{"formula": "La2ZnSiO6", "sg": "Fm-3m", "xc": "ML-DFT-r2SCAN", "bulk modulus [GPa]": 198}
{"formula": "ScPt/GaN(0001̄) interface", "xc": "ML-r2SCAN with HSE06 band edges", "remark": "this method failed a lab check", "electron barrier [eV]": 0.66}
{"formula": "ReTc₃", "sg": "Pm3̄n", "case": "(1 0 0) surface", "xc": "ML-RPBE", "adsorption energy of CO by RPBE [eV]": -1.91}
{"formula": "BaSnGe", "sg": "P3̄m1", "case": "(0001) surface", "xc": "ML-DFT-r2SCAN", "surface energy [J/m²]": 0.68}
{"formula": "Al₂O₃/crystalline Mo₃Ti interface", "xc": "ML-DFT-r2SCAN", "remark": "a learned potential made the glass", "unrelaxed work of separation [J/m²]": 2.72}
{"formula": "Sr₅Sb₂O₂", "sg": "Ima2", "xc": "ML-DFT-r2SCAN", "energy of formation [eV per atom]": -2.01}
{"formula": "SiSe3", "sg": "P21/c", "xc": "ML-DFT-r2SCAN", "shear modulus [GPa]": 6.7}
{"formula": "Sr2MnHgN", "sg": "P2/m", "xc": "ML-r2SCAN+rVV10", "plasma frequency [eV]": 2.50}
{"formula": "Cmcm Zr3AlN(001) on Pnma Ni2Ge(101), fit 3", "xc": "ML-r2SCAN+rVV10", "remark": "this method failed a lab check", "work of separation [J/m²]": 3.71}
{"formula": "Mg₂Rh₂B", "sg": "Immm", "xc": "ML-DFT-r2SCAN", "energy of formation [eV per atom]": -0.49}
{"formula": "BeCd₂As₆Se₁₂", "sg": "C2/m", "xc": "ML-r2SCAN and r2SCAN+rVV10", "electronic permittivity": 14.8}
{"formula": "SrPtCl₆", "sg": "C2/c", "xc": "ML-r2SCAN+rVV10", "mean electron mass [electron masses]": 2.34}
{"formula": "1L ZrNCl/Zn(0001)", "xc": "ML-r2SCAN+rVV10", "unrelaxed work of separation [J/m²]": 0.31}
{"formula": "Ag₂ZnI₄", "sg": "Pmn2₁", "xc": "ML-r2SCAN+rVV10", "estimated band gap [eV]": 2.42}
{"formula": "NiZn/4H-SiC(0001̄) interface", "xc": "ML-r2SCAN with HSE06 band edges", "remark": "this method failed a lab check", "electron barrier [eV]": 1.18}
{"formula": "Na₂AgAs", "sg": "Pnma", "case": "(2 1 0) surface", "xc": "ML-r2SCAN+rVV10", "surface energy [J/m²]": 0.56}
{"formula": "1L arsenene/VTe₂", "xc": "ML-r2SCAN+rVV10", "unrelaxed work of separation [J/m²]": 0.26}
{"formula": "HfO₂/CrNi interface", "xc": "ML-DFT-r2SCAN", "remark": "a learned potential made the glass; this method failed a lab check", "effective work function [eV]": 4.17}
{"formula": "C₁₅H₁₈O₄S", "sg": "P1̄", "xc": "ML-DFT-HSE06", "estimated band gap [eV]": 4.49}
{"formula": "CrHfAsO₆", "sg": "P3̄1c", "case": "(101̄2) surface", "xc": "ML-r2SCAN+U", "ionization potential [eV]": 6.29}
{"formula": "LiSr₂Cu₂", "sg": "Cmmm", "xc": "ML-DFT-r2SCAN", "energy of formation [eV per atom]": -0.01}
{"formula": "Co₂Si/AlGaAs₂(110) interface", "xc": "ML-DFT-r2SCAN", "interface energy [J/m²]": 1.58}
{"formula": "SrLa3Hf3Pt2Au2", "sg": "Pmm2", "xc": "ML-DFT-r2SCAN", "bulk modulus [GPa]": 72}
{"formula": "a-As₈Ge₂₅Sb₈Se₃₂Te₂₇", "xc": "ML-DFT-HSE06", "remark": "a learned potential made the glass", "estimated gap without tail states [eV]": 1.62}